# ML estimates (not simulated directly)

Compound & Functional & Remark & WF_eff [eV] \\
\hline
crystalline Ru$_{3}$NbN$_{4}$ gate on ZrO$_{2}$ & ML-DFT (r2SCAN) & a learned potential made the glass; this method failed a lab check & 4.07 \\